Estimated by a model fitted to DFT

Formula  Case  Theory  Remark  Result
bixbyite In2O3  C_O-Sb_In pair  estimated HSE06  shallow levels aren't counted  +8/+6 level relative to the VBM 0.65 eV
3C-SiC  Au_Si-S_C complex  surrogate HSE06  shallow levels aren't counted  transition level above valence band (+1/0) 0.61 eV